Machine-learning estimates, not calculations

tetragonal TaTe$_4$ (100) with a rock-salt ThP (100) overlayer / ML-predicted r²SCAN+rVV10 / work of separation: 0.96 J/m²
cubic FeRh (100) with a trigonal Ag$_2$F (10-10) overlayer / ML-predicted r²SCAN+rVV10 / work of separation: 3.22 J/m²